Machine-learning estimates, not calculations

c-Si, Na atom at an interstitial site beside a Cu interstitial; estimated HSE06; stabilization energy of the pair in Cu_i(+1) + Na_i(+1) → Cu_i–Na_i(+2) -0.23 eV
α-Al2O3, P on Al's site next to interstitial Cu; ML-HSE06; energy gain upon P_Al(-3) + Cu_i(-1) → P_Al–Cu_i(-4) 2.75 eV
wurtzite GaN, complex of substitutional bromine on the nitrogen sublattice and cadmium at a gallium site; estimated HSE06; fixed-charge binding energy for Br_N(+2) + Cd_Ga(-1) → Br_N–Cd_Ga(+1) 1.28 eV
4H-SiC (P63mc), O on C's site next to Sn on Si's site; estimated HSE06; pair binding energy at total charge +2 0.37 eV
bixbyite In2O3, first-neighbour pair formed by an interstitial Fe atom and the Ti_In substitutional defect; estimated HSE06; energy released by the reaction Ti_In(+1) + Fe_i(0) → Ti_In–Fe_i(+1) 0.15 eV
B4 ZnO, 1NN complex of one Ca atom in place of a host Zn atom with the Re_Zn substitutional defect; estimated HSE06; fixed-charge binding energy (q = +3) 0.05 eV
monoclinic HfO2, Fe interstitial beside As on the O site; surrogate HSE06; stabilization energy of the pair in As_O(+3) + Fe_i(+3) → As_O–Fe_i(+6) -0.82 eV
BN (F-43m), nearest-neighbor pair of silicon replacing a boron atom and fluorine replacing a nitrogen atom; ML-estimated HSE06; binding energy (positive if they attract) (F_N(-1) + Si_B(+1) → F_N–Si_B(0)) 2.76 eV
hexagonal La2O3, single K atom replacing La with Be occupying one La site as its nearest neighbour; surrogate HSE06; neutral binding energy 1.17 eV
zircon-type ZrSiO4, substitutional molybdenum on the zirconium sublattice next to a Cu_i interstitial; ML-predicted HSE06; binding energy associated with Mo_Zr(-1) + Cu_i(-1) → Mo_Zr–Cu_i(-2) 0.73 eV
β-Ga2O3, Fe in place of one Ga atom next to substitutional Ti on the Ga sublattice; ML-predicted HSE06; fixed-charge binding energy (q = -1) 0.04 eV
β-Si3N4, Al at a Si site next to an extra, interstitial O atom; ML-HSE06; Fermi-level-dependent binding energy at the valence band's top 0.81 eV
rutile TiO2, one Mo atom in place of a host Ti atom with a single N atom replacing O as its nearest neighbour; ML-estimated HSE06; pair binding energy (Mo_Ti(+1) + N_O(-1) → Mo_Ti–N_O(0)) 0.23 eV
InGaZnO4 (P2/m), nearest-neighbour pair of Li occupying one Zn site and Mg occupying one In site, an ordered alloy; ML-estimated HSE06; pair binding energy (Li_Zn(0) + Mg_In(0) → Li_Zn–Mg_In(0)) 0.25 eV
rhombohedral LaAlO3 (R-3c), nearest-neighbor pair of Li replacing a La atom and Ca substituting for La; estimated HSE06; binding energy (Fermi level at the valence band's top) 0.61 eV
tungstenite (WS2) (P63/mmc), La on W's site next to Si on W's site; ML-estimated HSE06; binding energy of the 0 complex 1.22 eV